A fitted model's guesses for real and hypothetical materials:

rhombohedral Ba2PCl(10-14) on a hexagonal ZnS(0001)A substrate, fit 2; ML-r²SCAN+rVV10 with HSE06 band edges; valence-band offset (Ba2PCl minus ZnS) 1.31 eV
cubic Cu3TaTe4(100) on a cubic InP(100) substrate; ML-r²SCAN+rVV10 with HSE06 band edges; valence-band offset (Cu3TaTe4 minus InP) -0.33 eV
monoclinic BiSe2(100) on a hexagonal MoS2(0001) substrate; ML-r²SCAN+rVV10 with HSE06 band edges; valence-band offset (BiSe2 minus MoS2) 0.16 eV
rhombohedral BiI3(0001) on a cubic ScNiBi(100) substrate; ML-r²SCAN+rVV10 with HSE06 band edges; valence-band offset (BiI3 minus ScNiBi) -2.49 eV
orthorhombic NdGaO3(001) on a monoclinic LaVO4(001) substrate; ML-r²SCAN+rVV10 with HSE06 band edges (remark: 4f levels left out); valence-band offset (NdGaO3 minus LaVO4) 0.72 eV
cubic ScPdSb(110) on a HfTiO4(001) [P-1] [baddeleyite (001)] substrate; ML-r²SCAN+rVV10 with HSE06 band edges; valence-band offset (ScPdSb minus HfTiO4) 4.31 eV
hexagonal WS2(0001) on a rhombohedral NaTlO2(10-14) substrate; ML-r²SCAN+rVV10 with HSE06 band edges; valence-band offset (WS2 minus NaTlO2) 0.61 eV
cubic RbBr(100) on an orthorhombic Sb2Se3(100) substrate; ML-r²SCAN+rVV10 with HSE06 band edges; valence-band offset (RbBr minus Sb2Se3) -1.31 eV